Ca4In6Bi7 in Im-3m by ML-r²SCAN+rVV10 → lowest plasmon 12 eV